Machine-learning estimates for possibly hypothetical materials

We ran ML-HSE06+SOC on the Ge0.4375Si0.5625–Cd0.6875Zn0.3125S heterointerface (substrate: Ge(001)) (remark: this method failed a lab check) and found that its ΔEv (Si0.5625Ge0.4375 relative to Zn0.3125Cd0.6875S) is 1.60 eV.

We ran ML-r²SCAN on Mo2TmNaO8(100) surface (P4/nnc) (from the bulk band edges) (remark: 4f levels left out) and found that its IP is 8.40 eV.

We ran ML-HSE06 on Pt2MnNdO7 (C2) (remark: 4f levels left out) and found that its predicted energy band gap is 1.66 eV.

When a Zr2Si/GaSb(110) stack is calculated with ML-r²SCAN, the interfacial energy is 0.67 J m⁻².

When a LaSi/SiGe(001) stack is calculated with ML-r2SCAN with HSE06 band edges (remark: this method failed a lab check), the electron injection barrier is 0.44 eV.

We ran ML-r2SCAN+D4 on Ni24Zn7Ta6Y2(10-12) surface (P-3m1) and found that its surface energy is 2.27 J m⁻².

When Pd3Te2(010) on YF3(010) is calculated with ML-r2SCAN+rVV10 with HSE06 band edges (remark: this method failed a lab check), the electron injection barrier is 4.03 eV.

When Zr2SiO6 (I41/a) is calculated with ML-GW (G0W0@r2SCAN), the predicted energy band gap is 6.23 eV.

We ran ML-HSE06 on TaInF6 (P2/c) and found that its predicted energy band gap is 4.71 eV.

When V2Hg3O6(001) surface (P21/c) is calculated with ML-r²SCAN, the surface energy is 0.26 J m⁻².

When Cd4TlCa5BaBrO11 (P21/c) is calculated with ML-r2SCAN+rVV10, the predicted energy band gap is 1.49 eV.

We ran ML-r²SCAN on La21Re8C12Bi7 (Fm-3m) and found that its shear modulus G is 38.1 GPa.

When LiHfIrSi (F-43m) is calculated with ML-r²SCAN, the predicted energy band gap is 1.82 eV.

We ran ML-r²SCAN on Zn2CdSrF8 (F222) (for T = 300 K) and found that its isotope-pure lattice thermal conductivity (LTC) is 1.67 W/(m·K).

When Pu2LiK3S6 (C2/m) is calculated with ML-r2SCAN+rVV10, the electron band mass is 14.5 m0.

When the (110) surface of MgZr6In (Pm-3) is calculated with ML-r²SCAN, the surface energy is 1.76 J m⁻².